Estimates from a network trained on simulations for real and hypothetical materials:

When TaNb2Sn (P4/mmm) is calculated with ML-DFT (r2SCAN), the bulk resistivity times mean free path along the axis where the product is largest is 14.4 ×10⁻¹⁶ Ω m².
We ran ML-r2SCAN+U shifted to the HSE06 gap on MnV2ZnSb2O10 (P2_1, No. 4) and found that its birefringence Δn at 589 nm is 0.173.
When Rb4Cd4Ga4Se9S3 (Cm, No. 8) is calculated with ML-hybrid DFT (HSE06), the predicted Eg (direct) is 2.59 eV.
When Sr2H3F (P-3m1, No. 164) is calculated with ML-DFT (r2SCAN), the largest gap in the phonon spectrum is 217 cm-1.
We ran ML-DFT (r2SCAN) on La6VO12 (R-3) and found that its energy by which FM order is favored over the best competing order is 5 meV per magnetic atom.
We ran ML-r2SCAN shifted to the HSE06 gap on LaSbO4 (I41md) and found that its n⊥c (λ = 589 nm) is 1.98.
When ScPt9Ga2 (P4/mmm, No. 123) is calculated with ML-DFT (r2SCAN), the solar absorptivity of the opaque material is 40.9 %.
We ran ML-DFT (r2SCAN) on CoPtGeAs (P3m1, No. 156) and found that its phonon contribution to the Helmholtz free energy (T = 200 K) is 5.9 meV atom⁻¹.